Estimated by a model fitted to DFT

Formula & Theory & Interfacial work of separation [J m⁻²] \\
\hline
trigonal Ta$_2$C(0001) with a cubic LaPt$_2$(111) overlayer & estimated r²SCAN+rVV10 & 3.64 \\